Estimates for ideal, clean interfaces

MoC (101̄0) [P6̄m2] covered by Mo₃B₂ (201) [P4/mbm] was studied in ML-estimated r2SCAN+rVV10, where its work of separation (WoS) equals 5.02 J/m^2.

Within ML-estimated r2SCAN+rVV10, Cu₃Sn (021) [Pmmn] covered by K (110) [Im3̄m] is found to have a work of separation (WoS) of 1.11 J/m^2.